compound, symmetry, functional, interband contribution to ε_2 at 2 eV
FeGa2Ir2Mn2V, R-3m, ML-r²SCAN, 21.7
CGeZn, P-3m1, ML-r²SCAN, 13.4
Co2Sn3, C2/c, ML-r²SCAN, 24.3
In4Pd, C2/m, ML-r²SCAN, 19.8
Mg2Pt5Sn, Pbam, ML-r²SCAN, 32.6
B2Co5Ge, Immm, ML-r²SCAN, 20.2
RuCd2, I41/amd, ML-r²SCAN, 18.5
BaMgScZn, F-43m, ML-r²SCAN, 14.5
GaHf4Se8, F-43m, ML-r²SCAN, 3.17
Al4Rh2Y3Zr2, Immm, ML-r²SCAN, 19.3
MoPd2, Fd-3m, ML-r²SCAN, 30.1
Sb3PtSi2, P4mm, ML-r²SCAN, 22.0